Surrogate-model predictions

[surrogate r2SCAN+rVV10] orthorhombic ThSe2 (101) deposited on cubic Cs2TeCl6 (110): work of separation = 0.25 J m-2
[surrogate r2SCAN+rVV10] hexagonal Nb3Te4 (10-10) deposited on fcc Pb (100): work of separation = 1.03 J m-2